{"formula": "Ca3Os5(113) slab", "sg": "P4/mmm", "xc": "ML-r²SCAN", "surface energy [J/m²]": 0.98}
{"formula": "Rh3Y2Ge(20-23) slab", "sg": "P63/mmc", "xc": "ML-r²SCAN", "surface energy [J/m²]": 1.67}
{"formula": "Au2CuTaMg2O6(11-1) slab", "sg": "C2/m", "xc": "ML-r²SCAN", "surface energy [J/m²]": 0.83}
{"formula": "Nd4Ti3SnO14", "sg": "R-3m", "case": "(10-11) surface", "xc": "ML-r²SCAN", "surface energy [J/m²]": 1.31}
{"formula": "NiFe3(221) slab", "sg": "Pm-3n", "xc": "ML-r²SCAN", "surface energy [J/m²]": 2.46}
{"formula": "YSbS4", "sg": "P-1", "case": "(010) surface", "xc": "ML-r²SCAN", "surface energy [J/m²]": 0.14}
{"formula": "Pt8Ge5As3Se8", "sg": "P1", "case": "(-411) surface", "xc": "ML-r²SCAN", "surface energy [J/m²]": 0.89}
{"formula": "Ca3SAg2Si3(010) slab", "sg": "Fdd2", "xc": "ML-r²SCAN", "surface energy [J/m²]": 0.91}
{"formula": "Se5H5N3S3(110) slab", "sg": "C2/c", "xc": "ML-r2SCAN+rVV10", "surface energy [J/m²]": 0.23}
{"formula": "MoTaN(001) slab", "sg": "P4/nmm", "xc": "ML-r2SCAN+rVV10", "surface energy [J/m²]": 1.68}
{"formula": "AlTa6Sb(100) slab", "sg": "Pm-3", "xc": "ML-PBEsol", "surface energy [J/m²]": 2.35}
{"formula": "Sc2CuTeO6(2-12) slab", "sg": "P-1", "xc": "ML-r2SCAN+rVV10", "surface energy [J/m²]": 0.78}
{"formula": "CsSrC2O6(20-1) slab", "sg": "C2/c", "xc": "ML-r²SCAN", "surface energy [J/m²]": 0.28}
{"formula": "Mo2Hf2C3(10-14) slab", "sg": "R-3m", "xc": "ML-r2SCAN+rVV10", "surface energy [J/m²]": 2.42}
{"formula": "Pr4SbTe3(100) slab", "sg": "I4/mmm", "xc": "ML-r²SCAN", "surface energy [J/m²]": 0.46}
{"formula": "Cd3V2Ti3(10-10) slab", "sg": "P-62m", "xc": "ML-r²SCAN", "surface energy [J/m²]": 1.47}
{"formula": "Li2CuAsS4", "sg": "I-4", "case": "(110) surface", "xc": "ML-r²SCAN", "surface energy [J/m²]": 0.45}
{"formula": "AuRhMgSc(311) slab", "sg": "F-43m", "xc": "ML-r²SCAN", "surface energy [J/m²]": 1.36}
{"formula": "PdSr2Se4(102) slab", "sg": "P4/ncc", "xc": "ML-r²SCAN", "surface energy [J/m²]": 0.44}
{"formula": "Bi2PtBa5K(101) slab", "sg": "Immm", "xc": "ML-r2SCAN+rVV10", "surface energy [J/m²]": 0.40}
{"formula": "Bi2Sc4PSe(201) slab", "sg": "P2/m", "xc": "ML-vdW-DF-cx", "surface energy [J/m²]": 0.66}
{"formula": "ZnOHBr(101) slab", "sg": "Pnma", "xc": "ML-r²SCAN", "surface energy [J/m²]": 0.22}
{"formula": "PCl3", "sg": "P212121", "case": "(021) surface", "xc": "ML-r2SCAN+rVV10", "surface energy [J/m²]": 0.10}
{"formula": "VKN2(100) slab", "sg": "Cmce", "xc": "ML-r2SCAN+rVV10", "surface energy [J/m²]": 0.51}
{"formula": "GaGeAs(010) slab", "sg": "Imm2", "xc": "ML-r2SCAN+rVV10", "surface energy [J/m²]": 0.86}
{"formula": "VHf4C5(21-30) slab", "sg": "P63cm", "xc": "ML-PBEsol", "surface energy [J/m²]": 2.34}
{"formula": "ordered CuBTe0.25Se1.75(210) slab", "sg": "P2", "xc": "ML-r²SCAN", "surface energy [J/m²]": 0.32}
{"formula": "La2Se3", "sg": "Pnma", "case": "(201) surface", "xc": "ML-r²SCAN", "surface energy [J/m²]": 0.61}
{"formula": "Zr3Sc3UAgC5", "sg": "I-4m2", "case": "(116) surface", "xc": "ML-r²SCAN", "surface energy [J/m²]": 1.63}
{"formula": "Ti2SbNi(221) slab", "sg": "Pm-3m", "xc": "ML-r²SCAN", "surface energy [J/m²]": 1.23}
{"formula": "ordered Sr4Sn0.5Ge0.5O2(001) slab", "sg": "I4/m", "xc": "ML-r²SCAN", "surface energy [J/m²]": 0.63}
{"formula": "Pb4Hf2NbAsO13", "sg": "C2", "case": "(111) surface", "xc": "ML-r²SCAN", "surface energy [J/m²]": 0.90}